Learned estimates of DFT results (not simulated directly).

crystal  symmetry  case  method  result
Sr-Pd-Cu compound SrPdCu  P-6m2  -  ML-DFT (r2SCAN)  interband contribution to ε_2 at 1 eV 7.1
rhombohedral BaTiO3(11-20) deposited on Bi2MoO6(110), lattice match 2  -  -  ML-r2SCAN+rVV10 with HSE06 band edges  conduction band discontinuity ΔE_c (positive if higher in BaTiO3) 0.41 eV
SrGa2O4  P21  -  ML-DFT (r2SCAN)  ionic contribution to the dielectric constant 6.5
C16H12BiF4PdNO2  P-1  -  ML-r2SCAN+rVV10  volumetric mass density 2.63 g/cm³
ScSbS3  Pnma  -  ML-r2SCAN with spin–orbit coupling  band gap E_g including spin-orbit coupling (r2SCAN) 1.55 eV
YIn(ScO3)2  R-3  at 300 K  ML-DFT (r2SCAN)  percentage contribution of tunneling to thermal conductivity 4.0
BaZr2Se4 (barium zirconium selenide)  Cm  -  ML-DFT (r2SCAN)  reflectivity at 633 nm 21.2 %
NiSrSiO4  Pnma  -  ML-r2SCAN+U shifted to the HSE06 gap  refractive index along the c axis at 589 nm 1.80
Ti3Ag2Sb10Mo3  P42/mmc  -  ML-r2SCAN+rVV10  magnetization 0.011 T
VRhP (vanadium rhodium phosphide)  P4/nmm  -  ML-DFT (r2SCAN)  interband contribution to ε_2 at 0.5 eV 35.5
HgBa6As5P  Cmc21  -  ML-r2SCAN+rVV10 shifted to the HSE06 gap  predicted blueshift of the absorption onset from the bandgap 0.250 eV
K6I5Cl  P3m1  -  ML-r2SCAN+rVV10 shifted to the HSE06 gap  theoretical maximum power conversion efficiency of a 0.5 μm thick solar cell from direct absorption 0.0 %